formula & space group & method & bulk modulus K [GPa] \\
\hline
NiPd$_2$As$_4$ & Cm & ML-DFT (r2SCAN) & 120 \\
NiTi$_8$O$_6$ & P2/m & ML-DFT (r2SCAN) & 193 \\
Y$_6$Sn$_2$GeP$_2$Se & I$\bar{4}$2m & ML-r2SCAN+rVV10 & 74 \\
SrAgP & Pnma & ML-DFT (r2SCAN) & 62 \\